amorphous Mo46Ge29W14In11 oxide was studied in ML-r2SCAN+rVV10 (remark: a learned potential made the glass), where its gravimetric density equals 4.7 g/cm3. Within ML-r2SCAN+rVV10, amorphous Hf₁₅.₇Ta₁₁.₄Nb₃.₇O₆₉.₂ (remark: a learned potential made the glass) is found to have a gravimetric density of 8.1 g/cm3.